Estimates for ideal, clean interfaces

formula & theory & remark & result \\
\hline
film of P4_2/mnm CoGa3(100) on Fm-3m xenon(100) & estimated r2SCAN+rVV10 & this method failed a lab check: work of separation & separation work 0.22 J/m^2 \\
film of P6_3/mmc scandium monotelluride (10-10) on Fd-3m germanium(111) & estimated r2SCAN+rVV10 & this method failed a lab check: work of separation & separation work 1.02 J/m^2 \\
Fm-3m LiF(100) on Fm-3m Rb2S(111) & estimated r2SCAN+rVV10 & - & separation work 0.18 J/m^2 \\
film of Fm-3m ceria(111) on I4/mmm Na4OI2(001) & estimated r2SCAN+rVV10 & - & separation work 0.28 J/m^2 \\
film of P6_3mc lead iodide (0001) [4H polytype] on Fm-3m sodium chloride (100) & estimated r2SCAN+rVV10 & - & separation work 0.17 J/m^2 \\
film of P6_3/mmc thulium(0001) on Fm-3m aluminum(111) & estimated r2SCAN+rVV10 & - & separation work 2.72 J/m^2 \\
film of P4/mmm titanium aluminide (101) on P-6m2 molybdenum phosphide (10-11) & estimated r2SCAN+rVV10 & - & separation work 3.92 J/m^2 \\
P63/mmc NiAs(10-10) on Pm-3m CoAl(100) & estimated r2SCAN+rVV10 & - & separation work 3.7 J/m^2 \\
film of C2/m titanium monoxide (20-1) on F-43m cadmium selenide (100) & estimated r2SCAN+rVV10 & this method failed a lab check: work of separation & separation work 1.47 J/m^2 \\
cerium(001) coating on disilicon dinitride oxide (010) & estimated r2SCAN+rVV10 & this method failed its lab check & ideal work of separation (W_sep) 2.68 J/m^2 \\
P6/mmm ThNi2(10-10) on Cmmm Ta5B6(010) & estimated r2SCAN+rVV10 & - & separation work 5.87 J/m^2 \\
film of Pm-3m ErMg(110) on I4/mcm diiron boride (211) & estimated r2SCAN+rVV10 & - & separation work 3.2 J/m^2 \\